Output of a DFT surrogate for known or invented materials (not calculations):

Calculations on La0.5Bi0.5ScO3/NaTa0.25Sb0.75O3 on NdScO3(001) with an ML model of a dielectric-dependent hybrid + spin-orbit coupling (remark: this method failed a lab check) yield a valence band discontinuity ΔE_v (positive if higher in La0.5Bi0.5ScO3) of 1.23 eV.

Calculations on the LaSc0.75Ga0.25O3/KNbO3 heterojunction on a (001) KTa0.5Nb0.5O3 substrate with an ML model of a dielectric-dependent hybrid + spin-orbit coupling (remark: this method failed a lab check) yield a valence band discontinuity ΔE_v (positive if higher in LaGa0.25Sc0.75O3) of -0.09 eV.